Values estimated by a neural network for real and hypothetical materials:

Calculations on CdV2F12 (space group P21) with ML-r2SCAN+U (remark: without LO-TO splitting) yield an ω_max(Γ) of 789 cm-1.
With ML-r2SCAN meta-GGA, we obtain for Cs2NdIO6 (space group Fm-3m) (remark: without LO-TO splitting) an ω_max(Γ) of 732 cm-1.
Calculations on C7HClKNO4 (space group P21/c) with ML-r2SCAN meta-GGA (remark: without LO-TO splitting) yield an ω_max(Γ) of 2779 cm-1.
With ML-r2SCAN meta-GGA, we obtain for CdSbO3 (space group R3) (remark: without LO-TO splitting) an ω_max(Γ) of 642 cm-1.
Calculations on C8H20N2NiO6 (space group P21/c) with ML-r2SCAN meta-GGA (remark: without LO-TO splitting) yield an ω_max(Γ) of 3325 cm-1.
Calculations on Na6IrRuF14 (space group P1) with ML-PBEsol+U (remark: without LO-TO splitting) yield an ω_max(Γ) of 620 cm-1.
Calculations on LaPr3YS5F5 (space group P-1) with ML-r2SCAN meta-GGA (remark: without LO-TO splitting) yield an ω_max(Γ) of 395 cm-1.
With ML-r2SCAN+U+rVV10, we obtain for Pr2Zn7Cd6Mo7O38 (space group P-1) (remark: without LO-TO splitting) an ω_max(Γ) of 939 cm-1.
Calculations on Zn4CdHg3S16 (space group C2) with ML-r2SCAN meta-GGA (remark: without LO-TO splitting) yield an ω_max(Γ) of 483 cm-1.
Calculations on ThBeSi (space group P63/mmc) with ML-r2SCAN meta-GGA (remark: without LO-TO splitting) yield an ω_max(Γ) of 572 cm-1.
With ML-r2SCAN meta-GGA, we obtain for Na2MgCdO3 (space group P1) (remark: without LO-TO splitting) an ω_max(Γ) of 591 cm-1.
With ML-r2SCAN meta-GGA, we obtain for ScAl13N14 (space group P3) (remark: without LO-TO splitting) an ω_max(Γ) of 814 cm-1.
With ML-r2SCAN meta-GGA, we obtain for K2TlBi2F10 (space group P4/mbm) (remark: without LO-TO splitting) an ω_max(Γ) of 452 cm-1.
With ML-r2SCAN meta-GGA, we obtain for Hf4SnPN2 (space group P-6m2) (remark: without LO-TO splitting) an ω_max(Γ) of 518 cm-1.
With ML-r2SCAN+rVV10, we obtain for HgMg2Te2S (space group Cmc21) (remark: without LO-TO splitting) an ω_max(Γ) of 329 cm-1.
With ML-r2SCAN+rVV10, we obtain for Cs2InBr5 (space group Pnma) (remark: without LO-TO splitting) an ω_max(Γ) of 210 cm-1.